ML-DFT (r2SCAN) predicts that La3Cu2In3 (#189) has a bulk modulus of 57 GPa.